Neural-network predictions for possibly hypothetical materials

When C₄N₄S₃ in #11 is calculated with ML-HSE06+D3, the predicted E_g is 2.8 eV.
When Ba₂CdTe₃ (110) in #9 is calculated with ML-r²SCAN+rVV10, the surface energy γ is 0.5 J/m^2.
We ran ML-r²SCAN+rVV10 on the Y₂Cl₅ bilayer (space group No. 15) (remark: this method failed a lab check) and found that its W_sep is 0.20 J/m^2.
When amorphous Sb64La20Ta9Al7 oxide is calculated with ML-r2SCAN (remark: a learned potential made the glass), the formation energy E_f is -2.3 eV/atom.
When Cu₂O₆Zn in #146 is calculated with ML-HSE06, the optical dielectric constant is 7.9.
We ran an ML model of a learned potential on amorphous Si50Al23Y22Ti5 oxynitride with 36% N and found that its density is 3.4 g/cm³.
When BaTeSe in R-3 is calculated with ML-r²SCAN+rVV10, the average electron effective mass is 0.6 m_0.
When the InP–Cd₀.₃₇₅Mg₀.₆₂₅S₀.₁₂₅Se₀.₈₇₅ heterointerface, (001) orientation, at the in-plane lattice constant of In₀.₂₅Al₀.₇₅Sb is calculated with ML-HSE06 + spin-orbit coupling (remark: this method failed a lab check), the valence band offset of InP with respect to Cd₀.₃₇₅Mg₀.₆₂₅S₀.₁₂₅Se₀.₈₇₅ is 0.9 eV.
We ran ML-r²SCAN+rVV10 on As₈IrMn₃O₄S₁₂ (0001) in #160 and found that its VBM depth below vacuum is 5.3 eV.
We ran ML-r²SCAN+rVV10 on Ge₀.₃₄Si₀.₆₂Sb₀.₀₄ glass (remark: a learned potential made the glass) and found that its Young's modulus E is 94 GPa.
We ran ML-r2SCAN on C₅H₈Cl₃MnNO (100) in #14 (from the bulk band edges) and found that its VBM depth below vacuum is 5.6 eV.
When amorphous Ga73Mg27 oxide is calculated with ML-r2SCAN (remark: a learned potential made the glass), the zero-frequency dielectric constant is 11.